## trigonal Pb$_2$SeBr$_2$ (P$\bar{3}$m1)
ML-HSEsol results
static k value: 37.8

## tetragonal SiO$_2$(110) slab (I$\bar{4}$2d)
ML-r²SCAN results
E$_{vac}$ − E$_{VBM}$: 8.62 eV

## Ag2Zn7P8Br6 (C2/m)
ML-r²SCAN results
effective mass (holes): 0.78 m0

## orthorhombic Ca$_4$MgSi$_2$N$_6$ (Fddd), C$_{N}$
ML-HSE results
remark: further charges may be stable
(0/-) level relative to the valence band maximum: 1.22 eV

## triclinic Al$_2$GeO$_5$ (P$\bar{1}$)
ML-r²SCAN results
conduction-band effective mass: 0.42 m0

## monoclinic Hf$_2$TiAs (P2$_1$/m)
ML-r²SCAN results
bulk modulus B: 137 GPa

## C49 ZrSi$_2$(001) on hexagonal MgTe(10$\bar{1}$0)
ML-r2SCAN+rVV10 results
remark: this method failed a lab check
interfacial work of separation: 0.72 J/m²

## CaFe2O4-type SrY$_2$O$_4$(001)/hexagonal K$_3$P(10$\bar{1}$0)
ML-r2SCAN+rVV10 with HSE06 band edges results
VBO (SrY$_2$O$_4$ − K$_3$P): -3.19 eV

## monoclinic NaK$_5$I$_6$ (C2/m)
ML-r2SCAN+rVV10 results
effective mass (holes): 2.36 m0

## WIr/α-Ga$_2$O$_3$(0001) interface
ML-r2SCAN with HSE06 band edges results
remark: this method failed a lab check
n-type barrier height: 0.98 eV

## niobium germanium oxide glass (Ge/(Nb+Ge) = 0.1)
ML-r²SCAN results
remark: a learned potential made the glass
dielectric constant κ (static): 21.4

## orthorhombic V$_2$MoO$_8$(010) on α-CdP$_2$(110), coincidence cell 3
ML-r2SCAN+rVV10 results
remark: this method failed a lab check
interfacial work of separation: 1.02 J/m²